Estimates for ideal, clean interfaces

PdHg(101) on top of Nb₃Si₂(111)
functional: estimated r2SCAN+rVV10
work of separation: 2.9 J/m²

ZrPtGe(001) on top of TaN(10-10) (P-6m2)
functional: estimated r2SCAN+rVV10
work of separation: 1.9 J/m²

P63/mmc Lu(0001) on I-42d MgSiAs2(100)
functional: estimated r2SCAN+rVV10
remark: this method failed a lab check: work of separation
work of separation: 2.6 J/m²

P42/mnm RuO2(110) on Fm-3m DyH2(110)
functional: estimated r2SCAN+rVV10
work of separation: 3.4 J/m²

Fm-3m Au(111) on I4/m Ga2Te5(121)
functional: estimated r2SCAN+rVV10
remark: this method failed a lab check: work of separation
work of separation: 1 J/m²

TiAl(001) on top of YIr₂(100)
functional: estimated r2SCAN+rVV10
work of separation: 4.9 J/m²

Pd(111) on Li2O(110) (antifluorite structure)
functional: estimated r2SCAN+rVV10
remark: this method failed a lab check: a work of adhesion's change between two substrates
work of separation: 1.4 J/m²

TiTc(100) on top of CrSi₂(10-10)
functional: estimated r2SCAN+rVV10
remark: this method failed a lab check: work of separation
work of separation: 6.2 J/m²

CuPd(110) on HfSiO4(101) (zircon structure)
functional: estimated r2SCAN+rVV10
remark: this method failed a lab check: a work of adhesion's change between two substrates
work of separation: 1.3 J/m²

Sc₂C(0001) on top of V₂AlC(0001)
functional: estimated r2SCAN+rVV10
work of separation: 3.5 J/m²

Y₂C₃(110) on top of SrHfO₃(001)
functional: estimated r2SCAN+rVV10
remark: this method failed a lab check: work of separation
work of separation: 1.8 J/m²

Ag(001) on WSi-ended W5Si3(110) (W5Si3 structure)
functional: estimated r2SCAN+rVV10
remark: this method has passed no lab check, and failed one on pairs that react
work of separation: 2.8 J/m²